# Estimates from a network trained on simulations for materials that may not exist (not calculations)

Calculations on CaCdIn4Se4S4 (F-43m) with ML-r²SCAN+rVV10 yield a conduction-band density-of-states effective mass of 0.15 m0.
With ML-r²SCAN shifted to the HSE06 gap, we obtain for SrYb2Mo4O16 (C2/c) a birefringence at 589 nm of 0.03.
Calculations on Ca2ZnBiAs (Cmc2_1) with ML-r²SCAN+rVV10 yield an electron effective mass along c of 0.5 m0.
Calculations on K2Te2O5 (P2_1/c) with ML-r²SCAN+SOC yield a r2SCAN band gap with spin-orbit coupling of 3.4 eV.
With ML-r²SCAN+U, we obtain for Na3In2CrS6 (C2/m) an atomic volume of 20 A^3/atom.
With ML-r²SCAN+U, we obtain for Ca2ScSbO6 (P21/m) a formation energy with SOC of -2.9 eV per atom.
With ML-r²SCAN, we obtain for HV2Co5 (I4/mmm) an Im(ε) at 633 nm of 42.
With ML-r²SCAN+rVV10 and r²SCAN, we obtain for Lu4Hg5Sb6S20 (F-43m) an electron polaron coupling constant α of 1.2.